Output of a DFT surrogate for known or invented materials

amorphous Bi75Y15P10 oxide | ML-r²SCAN (remark: a learned potential made the glass) | static relative permittivity ε_r 23.1
Cd0.875Mg0.125S0.5Se0.5/Zn0.5Cd0.5Te on Hg0.625Zn0.375Te(001) | ML-HSE06 + spin-orbit coupling (remark: this method failed a lab check) | ΔE_c (Zn0.5Cd0.5Te relative to Cd0.875Mg0.125S0.5Se0.5) 0.74 eV
V3Hf2 (I4/mmm), (107) surface plane | ML-r2SCAN+rVV10 | vacuum work function 4.03 eV
ordered In0.25Ga0.75N (P3m1), Mg-on-Ga substitution | ML-r2SCAN with HSE06 band edges (remark: further charges may be stable) | (0/-) acceptor level above the valence band 0.11 eV
P6/mmm SrPd5(10-10) on Pnma ThS2(100) | ML-r2SCAN+rVV10 with HSE06 band edges (remark: this method failed a lab check) | Schottky barrier height for electrons 0.05 eV
Al0.5Ga0.5As0.25Sb0.75/AlAs0.3125Sb0.6875 on InP(001) | ML-HSE06 + spin-orbit coupling (remark: this method failed a lab check) | ΔE_v (Al0.5Ga0.5As0.25Sb0.75 relative to AlAs0.3125Sb0.6875) 0.29 eV
junction between Ga0.0625In0.9375P and Hg0.5625Zn0.4375S0.8125Te0.1875, coherently strained to (001)-oriented CdSe | ML-HSE06 + spin-orbit coupling (remark: this method failed a lab check) | ΔE_v (In0.9375Ga0.0625P relative to Hg0.5625Zn0.4375S0.8125Te0.1875) 0.04 eV
AlSi12Pt (C2), (22-1) surface | an ML model of the study of adsorption in HSE06+D4 (starting from r2SCAN+rVV10's structures) | CO adsorption energy (HSE06+D4) -1.12 eV
amorphous Ni56Ti31B13 alloy | ML-r²SCAN (remark: a learned potential made the glass; the modulus is about 15% above a fully relaxed glass's) | elastic modulus (E) 136 GPa
Mg3BAs3 (Aea2) | ML-r²SCAN | average electron effective mass 0.42 m_e
P4/nmm tungsten trioxide (001)/P63/mmc barium nickelate (11-20) | ML-r2SCAN+rVV10 with HSE06 band edges | ΔE_v (WO3 relative to BaNiO3) -0.43 eV
dimolybdenum nitride (001) (anti-anatase structure)/ruthenium(0001) interface | ML-r2SCAN+rVV10 (remark: this method failed a lab check) | work of separation 4.22 J/m²
amorphous Ge24Si17Se59 | ML-r2SCAN+rVV10 (remark: a learned potential made the glass) | elastic modulus (E) 19.5 GPa
Ca4Na2(O2)3 (Pbca) | ML-HSE06+D3 | predicted band gap 4.25 eV
junction between yttrium indium oxide and strontium zirconate, coherently strained to (001)-oriented AgNbO3 | an ML model of a dielectric-dependent hybrid + spin-orbit coupling (remark: this method failed a lab check) | ΔE_c (SrZrO3 relative to YInO3) 0.28 eV
Mn (I-43m), dilute Rh solute | ML-r²SCAN | solution energy referenced to the solute's elemental chemical potential -1.08 eV
P42/mnm iridium oxide (101) contact to Fm-3m xenon(111) | ML-r2SCAN+rVV10 with HSE06 band edges (remark: this method failed a lab check) | Schottky barrier height for electrons 3.81 eV
La4Sc4Co2C (C2/m) | ML-r²SCAN | plasma energy 1.83 eV
SrGa2As2 (P63/mmc), antisite Ga on the As sublattice | ML-r2SCAN+rVV10 with HSE06 band edges (remark: further charges may be stable) | (0/-) acceptor level above the valence band 0.04 eV
ordered SrCaMg0.5Cd0.5Br6 (Ama2) | ML-r2SCAN+rVV10 | predicted band gap 3.95 eV
Au3Sb6Se4 (P-1) | ML-HSE | predicted band gap 0.00 eV
BaSr2Mg6N6 (P-31m) | ML-r2SCAN+rVV10 | formation energy per atom -0.84 eV per atom
Li2Zn4Mo4SiO16Cl6 (C2/m) | ML-r2SCANh | high-frequency dielectric constant 3.21
P63mc copper(I) iodide (10-10)/R-3c alumina(01-12) | ML-r2SCAN+rVV10 with HSE06 band edges | ΔE_v (CuI relative to Al2O3) 3.30 eV